According to ML-r2SCAN, Mg3AlHf12 (P4/mmm) has a sunlight absorbed by an opaque piece of 37.9 %. At the ML-r2SCAN level, Ho2Pt2In (C2/c) shows a sunlight absorbed by an opaque piece of 42.2 %. According to ML-r2SCAN, Al2V4Cr3Mo (P21/m) has a sunlight absorbed by an opaque piece of 41.9 %. According to ML-r2SCAN, orthorhombic Hg4Co2MgSc (Amm2, orthorhombic) has a sunlight absorbed by an opaque piece of 38.2 %. According to ML-r2SCAN, cubic AgY4Si12 (Im-3m, cubic) has a sunlight absorbed by an opaque piece of 33.4 %. According to ML-r²SCAN+rVV10, tetragonal Sn3InS4 (P4/mmm, tetragonal) has a sunlight absorbed by an opaque piece of 51.0 %. According to ML-r2SCAN, Ti2ZnN (Cmcm) has a sunlight absorbed by an opaque piece of 44.4 %. According to ML-r2SCAN, MgRh4Zn2Ba (R-3m) has a sunlight absorbed by an opaque piece of 39.5 %. At the ML-r2SCAN level, Mg3Al9Pd14Pt12Rh8 (P-4m2) shows a sunlight absorbed by an opaque piece of 34.1 %. At the ML-r2SCAN level, orthorhombic IrTiB3 (Cmcm, orthorhombic) shows a sunlight absorbed by an opaque piece of 44.5 %. According to ML-r²SCAN+U, rhombohedral WTi2O6 (R3m, rhombohedral) has a sunlight absorbed by an opaque piece of 74.1 %. According to ML-r2SCAN, cubic Mn7Zr4Ge6 (Im-3m, cubic) has a sunlight absorbed by an opaque piece of 45.7 %. According to ML-r2SCAN, Sr3Ag2Ge7 (Cmmm) has a sunlight absorbed by an opaque piece of 35.1 %. According to ML-r2SCAN, BaMg2Ga (R-3m) has a sunlight absorbed by an opaque piece of 42.7 %. According to ML-r2SCAN, orthorhombic Ga9Ag2Y3 (Immm, orthorhombic) has a sunlight absorbed by an opaque piece of 38.1 %. At the ML-r2SCAN level, orthorhombic NiAu4Sb3 (Fmmm, orthorhombic) shows a sunlight absorbed by an opaque piece of 25.3 %.